Machine-learning estimates, not calculations

{"formula": "alpha-quartz SiO₂", "sg": "P3₂21, no. 154", "case": "complex formed by hafnium at the silicon position and antisite oxygen on the silicon sublattice", "xc": "ML-predicted hybrid DFT (HSE06)", "binding energy for neutral pair from neutral constituents (positive if bound) [eV]": 1.16}
{"formula": "monoclinic HfO₂", "case": "complex formed by phosphorus at the hafnium position and carbon in an interstitial position", "xc": "surrogate hybrid DFT (HSE06)", "binding energy for P_Hf (q = -1) + Cᵢ (q = -2) -> (P_Hf-Cᵢ) (q = -3) (positive if bound) [eV]": 1.87}
{"formula": "Si", "case": "complex formed by a palladium substitutional and a selenium substitutional", "xc": "estimated hybrid DFT (HSE06)", "binding energy for Pd_Si (q = 0) + Se_Si (q = +2) -> (Pd_Si-Se_Si) (q = +2) (positive if bound) [eV]": 1.06}
{"formula": "4H-SiC", "case": "complex formed by gold at the carbon position and oxygen in an interstitial position", "xc": "estimated hybrid DFT (HSE06)", "binding energy for Au_C (q = -2) + Oᵢ (q = 0) -> (Au_C-Oᵢ) (q = -2) (positive if bound) [eV]": 0.83}